ML-r2SCAN+rVV10 gives melt-quenched amorphous Ti17.4Ta10.6Al4.2O67.7 (remark: a learned potential made the glass) a Young's modulus E of 109 GPa.

ML-r2SCAN+rVV10 predicts that Ag (111) on Ti-terminated 211 MAX-type Ti2SnC (0001) (remark: this method failed a lab check) has an ideal work of separation of 3.3 J m-2.

ML-r2SCAN+rVV10 predicts that RuAl(110) on RuSi(110) (caesium chloride structure) (remark: this method failed a lab check) has an ideal work of separation of 4.2 J m-2.

ML-r2SCAN with HSE06's shift predicts that amorphous Si86Mg11Al3 oxide (remark: a learned potential made the glass; this method failed a lab check) has a predicted Tauc band gap of 7.0 eV.

ML-r2SCAN with HSE06 band edges gives a Ti-site vacancy in CaTiGeO5 (C2/c) (remark: further charges may be stable) an acceptor ionization energy (0/1-) of 2.0 eV.

ML-r2SCAN with HSE06 band edges predicts that FeCo2Si/InP (001) (remark: this method failed a lab check) has an electron barrier height of 0.3 eV.

ML-r2SCAN predicts that Na3Gd3PF17 (P-1) has a mean κ_lat at 300 K with no phonon–isotope scattering (r2SCAN phonon BTE) of 0.9 W/(m K).

ML-r2SCAN+U gives Zn3CrBi2O9 (P-3m1) a ΔEf of -1.5 eV per atom.

ML-r2SCAN+rVV10 predicts that Ca3MgTe4 (Pm-3m) has a me* of 0.3 m₀.

ML-r2SCAN+rVV10 gives the (101) surface of Mg3SiO5 (P4/nmm) a surface energy of 1.6 J m-2.

ML-r2SCAN gives NbO/Si (111), with S segregated at the interface an interface energy of -0.8 J m-2.

ML-r2SCAN+rVV10 gives melt-quenched amorphous Nb17.5Bi15.5O67 (remark: a learned potential made the glass) a Young's modulus E of 59 GPa.

ML-r2SCAN gives Mg2RhAu4 (I4/mmm) a shear modulus of 42 GPa.

ML-r2SCAN predicts that CaMgAl4 (Pmma) has a predicted band gap Eg of 0.0 eV.

ML-r2SCAN predicts that Dy2AlGe (Amm2) has a bulk modulus B0 of 79 GPa.

an ML model of a learned potential predicts that melt-quenched amorphous Ta20.9Ge9.4Sc3.4O46.4N19.9 has a mass density ρm of 6.1 g/cm³.